At the ML-r²SCAN+rVV10 with HSE06 band edges level, the 1L WSSe (Se side down)/Pd (111) interface (remark: this method failed a lab check) shows an electron barrier of 1.3 eV. According to ML-r²SCAN+rVV10, the 1L α-In$_2$Se$_3$ (octahedral In down)/Ca$_2$N interface has a unrelaxed work of separation of 2.8 J/m².